Estimates, from a fitted model

For each compound: ML-estimated shear modulus [GPa]; ML-estimated formation energy [eV/atom]; ML-estimated bulk modulus K [GPa]; ML-estimated Debye temperature θ_D [kelvins]; ML-estimated thermal conductivity [W/m·K]
Ba0.42Pd4Sb2.82Sn9.18 | 30.4, -0.40, 80, 219, 13.7
Fe1 Hg1 | 35.7, 0.17, 90, 211, 19.8
In1 Se2 | 15.6, -0.47, 32.2, 182, 1.46
Cr3(SeO3)3H2O | 34.2, -1.46, 61, 389, 2.82
Al1 C1 | 117, -0.17, 181, 849, 24.3
Hg1 S3 Si1 | 14.2, -0.59, 27.0, 198, 1.17
Ba1 Fe2 Nd2 O7 | 71, -2.89, 148, 433, 3.58
Al6 Dy4 Pd15 | 60, -0.95, 139, 307, 32.7
Na0.15Li0.85F | 41.7, -3.17, 62, 636, 6.2
Fe0.5Zr0.5 | 65, -0.19, 137, 391, 45.9
Zr0.95Hf0.05C0.94 | 168, -1.07, 223, 690, 30.1
Ru2 S7 Sm2 | 50, -1.33, 104, 343, 2.67
Be2CeO4 | 78, -3.29, 151, 582, 6.6
Sm2SrAl1.96B0.04O7 | 108, -3.62, 170, 578, 3.35
Ni9 Pr2 Si1 | 60, -0.38, 139, 363, 15.9
As1 Eu1 K1 Ni1 S5 | 16.6, -1.03, 36.2, 228, 1.25
ReSi0.8Ge0.2 | 107, -0.29, 248, 352, 13.8
YbTi2S | 55, -1.11, 96, 310, 7.6
Ir3 Pt2 Sr3 Te2 | 38.4, -0.72, 98, 194, 8.9
Mg1.99Pd0.01Si0.79Ge0.2Sb0.01 [Fm-3m, #225] | 46.9, -0.26, 55, 538, 3.56
Al1 Pd2 Sn2 | 36.7, -0.60, 113, 247, 30.0
Pd5 Pt6 | 61, -0.03, 247, 258, 65
Ge2 Hf3 Si1 | 84, -0.80, 149, 358, 13.7
As2 O1 Si2 | 23.8, -0.84, 37.5, 304, 7.1
Al1 Cu2 V1 | 58, -0.11, 136, 364, 22.6
Co0.3Ru0.7Si | 104, -0.56, 218, 503, 5.7
Ti0.51Mn0.49N | 116, -1.22, 193, 633, 13.2
Au2BaAl2O7 | 33.1, -2.08, 75, 288, 3.00
Mg1 Ni2 Sb2 Zr1 | 55, -0.69, 102, 343, 3.43
Ca1 Ga2 Gd2 S7 | 27.9, -1.76, 63, 284, 1.03
Al3C2 | 109, -0.29, 172, 820, 17.0
ordered TiGe0.5Si0.5 | 84, -0.71, 136, 529, 12.8